Rough figures, taken from calculations and perturbed at random

## polar orthorhombic HfO2, nearest-neighbor pair of a hydrogen interstitial and carbon substituting for oxygen
approximate HSE06 results
charge-neutral pair binding energy: 4.18 eV

## HfZrO4 (Pc), F at a site normally held by O in the first coordination shell of Al substituting for Zr, an ordered alloy
approximate HSE06 results
transition level above valence band (-1/-2): 5.79 eV

## wurtzite GaN (P63mc), complex of a Cd_Ga substitution and interstitial F
approximate HSE06 results
remark: Cd_Ga–F_i can rearrange into a lower defect; F_i can rearrange into a lower defect
complex binding energy, Cd_Ga(-1) + F_i(+1) → Cd_Ga–F_i(0): 0.63 eV

## wurtzite AlN, complex of Sc substituting for Al and a single Zr atom replacing Al at nearest-neighbour separation
approximate HSE06 results
charge-neutral pair binding energy: -0.12 eV

## monoclinic Ga2O3, Al_Ga-Li_i complex
approximate HSE06 results
binding energy (positive if they attract) (between neutral defects): 0.29 eV

## 4H-SiC (P63mc), aluminum at a silicon site paired with silicon substituting for carbon
approximate HSE06 results
ε(0/-1) above the valence band maximum: 1.13 eV

## theta-Al2O3, Mg at a site normally held by Al immediately neighbouring one N atom in place of a host O atom
approximate HSE06 results
thermodynamic 0/-1 level above the valence band: 2.57 eV